Estimated by a model fitted to DFT

crystal; method; remark; interfacial work of separation [J m⁻²]
Fm-3m Cs2TeBr6(111) on P-3m1 AgScSe2(10-10); surrogate r2SCAN+rVV10; -; 0.29
Ba(110) in contact with B-terminated MoB2(0001) (rhombohedral MoB2 type); surrogate r2SCAN+rVV10; this method has passed no lab check, and failed one on pairs that react; 2.85